Estimated by a model fitted to DFT

Formula; Symmetry; Case; Theory; Remark; Result
monoclinic Ga₂O₃; -; substitutional Fe on the Ga site complexed with an interstitial vanadium atom; ML-estimated hybrid DFT (HSE06); shallow levels aren't counted; trap level E_t − E_v (+2/+3) 1.65 eV
rutile (TiO2); -; complex of a Mo atom occupying a Ti site and a Mo atom occupying a Ti site; estimated HSE06; shallow levels aren't counted; transition level above valence band (+1/0) 2.92 eV
corundum (Al2O3); -; Fe_Al-Li_i pair; surrogate HSE06; shallow levels aren't counted; location of ε(+2/+1) above the valence band edge 0.7 eV
diamond-cubic Ge; Fd-3m; substitutional Zn on the Ge site with Ga substituting for Ge as its nearest neighbour; ML-estimated HSE06; -; binding energy of the pair in charge state -2 -0.38 eV
hexagonal La2O3; -; C_La-C_O complex; ML-HSE06; -; binding energy (positive if they attract) (C_La(+1) + C_O(+2) → C_La–C_O(+3)) 3.33 eV
wurtzite GaN; -; one Si atom in place of a host N atom next to the C_N substitutional defect; estimated HSE06; -; binding energy (attraction positive) for C_N(-1) + Si_N(+1) → C_N–Si_N(0) 1.3 eV
monoclinic HfO2; -; W_Hf-Li_i complex; surrogate HSE06; -; E_B (neutral) 1.06 eV
4H-SiC; P63mc; first-neighbour pair formed by N at a site normally held by Si and substitutional O on the Si site; ML-predicted HSE06; shallow levels aren't counted; thermodynamic +1/0 level above the valence band 1.87 eV
HfZrO4; Pc; Be_Hf-Cd_Hf pair, an ordered alloy; ML-predicted HSE06; shallow levels aren't counted; -2/-4 ionization level above the VBM 1.89 eV
cubic BN; -; Ga on B's site next to Ta on B's site; ML-HSE06; -; binding energy (positive if they attract) (Ga_B(0) + Ta_B(-1) → Ga_B–Ta_B(-1)) 0.77 eV
wurtzite ZnO; P63mc; Cl occupying one O site and interstitial Cl on neighbouring sites; estimated HSE06; -; charge-conserving binding energy for Cl_O(+1) + Cl_i(+1) → Cl_O–Cl_i(+2) -0.62 eV
2H-WSe2; -; first-neighbour pair formed by the K_i defect and the Mg-on-W substitution; estimated HSE06; -; binding energy (attraction positive) for Mg_W(-1) + K_i(+1) → Mg_W–K_i(0) 0.68 eV